Surrogate-model predictions (not simulated directly):

| compound | symmetry | theory | T_lum (film thickness 10 nm) [%] |
|---|---|---|---|
| MgInY | #149 | ML-r2SCAN+rVV10 | 23 |
| Ni3CuAl3Y | #123 | ML-r2SCAN meta-GGA | 37 |
| Cr2Ni6Pd | C2/m | ML-r2SCAN meta-GGA | 16 |
| PdFeZrHf | #216 | ML-r2SCAN meta-GGA | 29 |
| Al8Zn4Eu | #139 | ML-r2SCAN meta-GGA | 9 |
| SrYF2O6 | #148 | ML-r2SCAN meta-GGA | 97 |
| GaRhRuSc | #119 | ML-r2SCAN meta-GGA | 27 |
| MgCuSrSe3 | #63 | ML-r2SCAN meta-GGA | 91 |
| Sn6CuGaLaSr | #99 | ML-r2SCAN meta-GGA | 19 |
| Ba4IrGa | I4/mcm | ML-r2SCAN meta-GGA | 39 |
| La2Zn3SiAl4 | #229 | ML-r2SCAN meta-GGA | 16 |
| Sn4SbP | #124 | ML-r2SCAN meta-GGA | 13 |
| La2Pt2Ru | Immm | ML-r2SCAN meta-GGA | 23 |
| PdRh6Mo5 | #71 | ML-r2SCAN meta-GGA | 9 |
| ZrTa2CdFe6 | Pca21 | ML-r2SCAN meta-GGA | 19 |
| Y2Pd5Sb12 | R-3m | ML-r2SCAN meta-GGA | 18 |